Learned estimates of DFT results (not first-principles results)

Task: estimate the ML-HSE06 + spin-orbit coupling result for In0.9375Ga0.0625As0.5625Sb0.4375/GaAs0.375Sb0.625 on In0.6875Ga0.3125As(001) (remark: this method failed a lab check).
Answer: CBM of GaAs₀.₃₇₅Sb₀.₆₂₅ relative to In₀.₉₃₇₅Ga₀.₀₆₂₅As₀.₅₆₂₅Sb₀.₄₃₇₅ 0.4 eV

Q: What does ML-HSE06 + spin-orbit coupling give for the GaAsSb (37.5% Sb)/Al₀.₁₂₅Ga₀.₈₇₅As₀.₂₅Sb₀.₇₅ heterojunction on In₀.₃₇₅Al₀.₆₂₅As(001) (remark: this method failed a lab check)?
A: The CBM of Al₀.₁₂₅Ga₀.₈₇₅As₀.₂₅Sb₀.₇₅ relative to GaAs₀.₆₂₅Sb₀.₃₇₅ is 0.4 eV.

Task: estimate the ML-HSE06 + spin-orbit coupling result for the InGaAs (6.25% In)/CdMgS (25% Cd) heterojunction on Ge(110) (remark: this method failed a lab check).
Answer: CBM of Cd₀.₂₅Mg₀.₇₅S relative to In₀.₀₆₂₅Ga₀.₉₃₇₅As 0.2 eV

Task: estimate the ML-HSE06 + spin-orbit coupling result for the AlGaP (25% Al)/AlGaAs (75% Al) heterojunction on GaAs(001) (remark: this method failed a lab check).
Answer: CBM of Al₀.₇₅Ga₀.₂₅As relative to Al₀.₂₅Ga₀.₇₅P 0.3 eV